These calculated values have been blurred a little, so none is exact

- wurtzite GaN (P63mc), Al on Ga's site next to Ca on Ga's site: approximate HSE06 binding energy evaluated at the valence band's top -0.16 eV
- α-quartz SiO2, Al replacing a Si atom paired with Zr at a Si site: approximate HSE06 (remark: the host may rearrange around Al_Si–Zr_Si(+1)) +1/0 thermodynamic level below the CBM 7.37 eV
- m-HfO2, Sn on the Hf sublattice directly beside Sn on the Hf sublattice: approximate HSE06 binding energy with pair and constituents neutral -0.05 eV
- diamond cubic Si, 1NN complex of a vacant Si site with the Bi_Si substitutional defect: approximate HSE06 location of ε(+1/0) above the valence band edge -0.01 eV
- SiC (F-43m), Cl_int in charge state +1, 3C: approximate HSE06 kinetic barrier to long-range diffusion (in all three dimensions) 2.11 eV
- bulk 2H-MoS2, O substituting for S directly beside P occupying one S site: approximate HSE06 pair binding energy at total charge 0 -0.03 eV
- BeO, interstitially diffusing Co in charge state 0, wurtzite, unpaired electrons: 1: approximate r2SCAN migration enthalpy (within the (0 0 1) plane) 0.68 eV
- zinc-blende ZnS, Cu_Zn–V_Zn pair carrying total charge -2, unpaired electrons: 1: approximate r2SCAN hopping barrier for long-range diffusion (in all three dimensions) 1.31 eV
- α-Al2O3, Zn on the Al sublattice and Zn at a site normally held by Al side by side: approximate HSE06 E(0/-1) − E_VBM 1.04 eV
- h-BN (P63/mmc), C substituting for N next to a single Be atom replacing B: approximate HSE06 transition level below conduction band (-1/-2) 2.16 eV
- cubic diamond (C), phosphorus atom occupying a carbon site paired with interstitial hydrogen: approximate HSE06 (remark: P_C–H_i(+2) is lower with its parts further apart) binding energy associated with P_C(+1) + H_i(+1) → P_C–H_i(+2) -1.16 eV
- CdTe (F-43m), Cl_Te-V_Te pair [+3], zinc-blende: approximate r2SCAN (remark: The guest and the vacancy have formal charges of one sign, so they may repel, and be kept together only by the definition; The lowest form's or the saddle's largest moves, in the smaller cell and then in HSE06, add up to over 0.8 Å, so HSE06's value is less sure) migration barrier (in all three dimensions) 0.62 eV
- ZB GaAs, nearest-neighbour pair of Ga on the As sublattice and Li at an interstitial site: approximate HSE06 complex binding energy, Ga_As(-1) + Li_i(+1) → Ga_As–Li_i(0) 0.93 eV
- β-Si3N4, C_N-H_i pair: approximate HSE06 binding energy of the pair in charge state +2 -1.08 eV
- zinc-blende InP, substitutional O on the P sublattice next to P in place of one In atom: approximate HSE06 binding energy (positive if they attract) (Fermi level at the valence band's top) 0.37 eV
- cubic ZnSe, N on Se's site next to a vacancy of Zn: approximate HSE06 (remark: N_Se–v_Zn can rearrange into a lower defect) binding energy (positive if they attract) (N_Se(-1) + v_Zn(-2) → N_Se–v_Zn(-3)) -1.46 eV
- A-La2O3, Ge_La substitutional defect and the Zr_La substitutional defect side by side: approximate HSE06 binding energy for Ge_La(-3) + Zr_La(+1) → Ge_La–Zr_La(-2) 0.62 eV
- rutile SnO2 (P42/mnm), indium on the tin site paired with antimony in place of one tin atom: approximate HSE06 neutral-state association energy 3.49 eV
- monoclinic ZrO2 (P21/c), single Ti atom replacing Zr directly beside Ge on the Zr sublattice: approximate HSE06 association energy for Ge_Zr(-2) + Ti_Zr(-1) → Ge_Zr–Ti_Zr(-3) -0.69 eV
- 2H-WS2 (P63/mmc), Mo substituting for W immediately neighbouring a vacant S site: approximate HSE06 neutral binding energy -0.02 eV
- ZnO (P63mc), Si interstitial with charge +4, wurtzite: approximate r2SCAN migration barrier (within the (0 0 1) plane) 2.14 eV
- rutile TiO2, Al_Ti substitutional defect in the first coordination shell of the F_O substitutional defect: approximate HSE06 (remark: sensitive to the host's soft mode) (0/-1) level measured from the valence band maximum 3.56 eV
- Hf0.5Zr0.5O2 in hafnia's polar orthorhombic form, with Hf and Zr in alternate (001) planes, Ga in place of one Hf atom next to Sr replacing a Hf atom: approximate HSE06 (remark: the host may rearrange around Ga_Hf–Sr_Hf(-1)) binding energy (positive if they attract) (Ga_Hf(-1) + Sr_Hf(0) → Ga_Hf–Sr_Hf(-1)) 1.57 eV
- germanium, H_int^+1: approximate r2SCAN kinetic barrier to long-range diffusion (in all three dimensions) 0.19 eV